compound & functional & remark & result \\
\hline
Se64Sb27Ga9 glass & ML-r2SCAN+D3 & a learned potential made the glass & estimated Eg (without band tails) 1.32 eV \\
amorphous Sr70Mg13Si12Ti5 oxide & ML-r2SCAN & a learned potential made the glass & estimated energy gap including band tails 3.32 eV \\
Sb58S20Si14Se8 glass & ML-HSE06 & a learned potential made the glass & estimated Eg (without band tails) 1.50 eV \\
amorphous Al49Mg39Ti12 oxide & ML-HSE06 & a learned potential made the glass & estimated energy gap including band tails 4.63 eV \\
amorphous Al44Sr28Si28 oxide & ML-r2SCAN & a learned potential made the glass & estimated energy gap including band tails 4.20 eV \\
Si0.58Y0.21Mg0.12Ti0.09O1.47N0.2 glass & ML-HSE06 & a learned potential made the glass & estimated energy gap including band tails 3.95 eV \\
Se58Te17Ge15S10 glass & ML-r2SCAN+D3 & a learned potential made the glass & estimated Eg (without band tails) 1.51 eV \\
Sb71Mg29 glass & ML-r2SCAN+D3 & a learned potential made the glass & estimated Eg (without band tails) 1.49 eV \\
Te47As24S18Sb11 glass & ML-HSE06 & a learned potential made the glass & estimated Eg (without band tails) 1.47 eV \\
Se52Ge29Si12Sb7 glass & ML-HSE06 & a learned potential made the glass & estimated Eg (without band tails) 1.97 eV \\
amorphous As18Si2S68Te12 & ML-HSE06 & a learned potential made the glass & estimated Eg (without band tails) 2.28 eV \\
Te68Si32 glass & ML-HSE06 & a learned potential made the glass & estimated Eg (without band tails) 1.79 eV \\